Surrogate-model predictions

Q: What does estimated HSE06 give for a single La atom replacing Hf with the Ni_Hf substitutional defect as its nearest neighbour in o-HfO2 (space group Pca21)?
A: The binding energy (positive if they attract) (La_Hf(-1) + Ni_Hf(+1) → La_Hf–Ni_Hf(0)) is 0.91 eV.

Task: estimate the estimated HSE06 result for Be on Al's site next to Ti on Al's site in alpha-Al2O3 (space group R-3c).
Answer: binding energy (positive if they attract) (Be_Al(0) + Ti_Al(+1) → Be_Al–Ti_Al(+1)) 0.29 eV

Q: What does surrogate HSE06 give for an Ag_Si substitution paired with a Li interstitial in 3C-SiC?
A: The binding energy of the complex formed via Ag_Si(-3) + Li_i(+1) → Ag_Si–Li_i(-2) is 2.16 eV.

Q: What does ML-HSE06 give for Bi on Si's site next to interstitial Cu in silicon?
A: The stabilization energy of the pair in Bi_Si(+1) + Cu_i(0) → Bi_Si–Cu_i(+1) is 0.02 eV.

Q: What does estimated HSE06 give for C on Al's site next to interstitial vanadium (V, which isn't a vacancy) in wurtzite AlN (space group P63mc)?
A: The pair binding energy (energy cost of separating the pair) for C_Al[+] + vanadium_i[2+] → (C_Al–vanadium_i)[3+] is 0.64 eV.